Values estimated by a neural network for known or invented materials (not first-principles results).

Ni15Mn4Si(101) (P4/mmm) by ML-r2SCAN => work function 4.41 eV
iron tetraboride/diamond(111) Schottky junction by ML-r2SCAN with HSE06 band edges (remark: this method failed a lab check) => electron barrier height 4.55 eV
Zr6FeAl2/zinc telluride (110) Schottky junction by ML-r2SCAN => interface energy per unit area 0.19 J/m²
Ni in Mo at 750 K by ML-r2SCAN => intergranular segregation free energy -1.20 eV
amorphous Si65B25Al5Mo5 oxynitride with 40% N by ML-r2SCAN+rVV10 (remark: a learned potential made the glass) => modulus of elasticity 116 GPa
Ga2W (P6222) by ML-r2SCAN => α_V/3 at 300 K 10.0 10⁻⁶/K
WCdSr2O6 (P21/c), strontium vacancy (V_Sr) diffusion, ion charge: 2, path: the easiest by ML-HSE06 on a learned potential's paths => migration barrier 2.35 eV
Cd2VAlCa2SbO10 (P1), oxygen vacancy (Vac_O) diffusion, ion charge: -2, path: the easiest by ML-HSE06 on a learned potential's paths => migration barrier 0.68 eV
film of Mo3Ga(100) (Pm-3n) on yttrium chromite (100) (Pnma) by ML-r2SCAN+rVV10 with HSE06 band edges (remark: this method failed a lab check) => electron barrier height 1.75 eV
β-(In0.125Ga0.875)2O3–β-(Al0.375Ga0.625)2O3 heterointerface, strained to β-Al1.25In0.25Ga0.5O3 (001) by an ML model of a dielectric-dependent hybrid with spin–orbit coupling (remark: this method failed a lab check) => CBO (β-Al0.75Ga1.25O3 relative to β-In0.25Ga1.75O3) 0.87 eV
β-(Al0.375Ga0.625)2O3–β-Al0.75In0.25GaO3 heterointerface, strained to β-Ga2O3 (010) by an ML model of a dielectric-dependent hybrid with spin–orbit coupling (remark: this method failed a lab check) => CBO (β-Al0.75In0.25GaO3 relative to β-Al0.75Ga1.25O3) -0.26 eV
Tb3Ni8Ge9 (Pmma) by ML-r2SCAN => incompressibility 135 GPa
Ca3TeSe2 (Pmmn) by ML-r2SCAN+rVV10 => estimated band gap E_g 1.99 eV
amorphous Ti51Y37Ta12 oxide by ML-r2SCAN (remark: a learned potential made the glass) => ε_s 24.3
Gd3Si5/aluminum phosphide (001) Schottky junction by ML-r2SCAN => interface energy per unit area 0.27 J/m²
RhV6Ge(210) (Pm-3) by ML-PBEsol => E_surf 2.84 J/m²
SnBaNa2Te4(211) (I-42m) by ML-r2SCAN => E_surf 0.30 J/m²
MgCaGe (Pnma), substitutional gadolinium impurity at the calcium site (GdCa) by ML-DD-RSH-CAM (remark: further charges may be stable; 4f levels left out) => charge-state transition level (1+/0) referenced to the VBM 0.25 eV
Pm-3m LaCd(110) on P63mc AlN(10-10) by ML-r2SCAN+rVV10 with HSE06 band edges (remark: this method failed a lab check) => electron barrier height 2.60 eV
SbOI2(010) (Fddd) by ML-r2SCAN+rVV10 => valence band maximum below the vacuum level 5.76 eV
InAlAs (In content 62.5%)–InAlAs (In content 31.25%) heterointerface, strained to InP (001) by ML-HSE06 with spin–orbit coupling (remark: this method failed a lab check) => CBO (In0.3125Al0.6875As relative to In0.625Al0.375As) 0.44 eV
ZnCdSe (Zn content 6.25%)–AlGaAs (Al content 37.5%) heterointerface, strained to GaAs (001) by ML-HSE06 with spin–orbit coupling (remark: this method failed a lab check) => VBO (Zn0.0625Cd0.9375Se relative to Al0.375Ga0.625As) -0.45 eV
P21/m HfSe3(10-1) on F-43m InAs(110) by ML-r2SCAN+rVV10 with HSE06 band edges => VBO (HfSe3 relative to InAs) 0.32 eV
ThLi2P2(10-11) (P-3m1) by ML-r2SCAN => E_surf 0.62 J/m²
HfCoNSn (F-43m) by ML-r2SCAN => heat of formation -0.52 eV atom⁻¹
GeTi(310) (Pm-3m) by ML-PBEsol => E_surf 0.84 J/m²
Zr3GeO8(101) (I-42m) on top of TiRe(111) (Pm-3m) by ML-r2SCAN+rVV10 (remark: this method failed a lab check) => interfacial work of separation 2.94 J/m²
amorphous Si-Ca-O (cation ratio Si:Ca = 86:14) by ML-r2SCAN+rVV10 (remark: a learned potential made the glass) => ρ 2.38 g/cc
BaCs4P6O18 (P31c), substitutional nitrogen impurity at the oxygen site (NO) by ML-HSE06 (remark: further charges may be stable) => charge-state transition level (0/1−) referenced to the VBM 2.40 eV
MgCa2BaGe2O8 (P-3) by ML-r2SCAN => lattice contribution to the thermal conductivity at 300 K (directional average, single isotope per element, r2SCAN + BTE) 2.74 W/(m·K)
Sr2ZnWO6 (Fm-3m), temperature: 300 by ML-r2SCAN => lattice contribution to the thermal conductivity at 300 K (directional average, single isotope per element, r2SCAN + BTE) 2.98 W/(m·K)
Na2Mg2AlP3O12 (Iba2) by ML-r2SCAN => electronic part of the relative permittivity (ε_el) 2.56